Estimates for ideal, clean interfaces

| compound | method | remark | result |
|---|---|---|---|
| La(001)/ZrO2(111) (baddeleyite structure) | ML-predicted r2SCAN+rVV10 | this method failed a lab check: a work of adhesion's change between two substrates | work of separation (WoS) 1.4 J/m² |
| Co2FeSi(111) deposited on Pd3Te2(021) | ML-predicted r2SCAN+rVV10 | - | work of interfacial separation 3.3 J/m² |
| Fm-3m Al(110) on Pnma LaAsTe(101) | ML-predicted r2SCAN+rVV10 | this method failed a lab check: work of separation | work of interfacial separation 0.8 J/m² |
| TiSb2(112) deposited on Sr3SiO5(110) | ML-predicted r2SCAN+rVV10 | this method failed a lab check: work of separation | work of interfacial separation 1.3 J/m² |